Surrogate-model predictions

- β-Ga2O3, Mn at an interstitial site immediately neighbouring the N_O substitutional defect: ML-predicted HSE06 stabilization energy of the pair in N_O(-1) + Mn_i(+2) → N_O–Mn_i(+1) 1.43 eV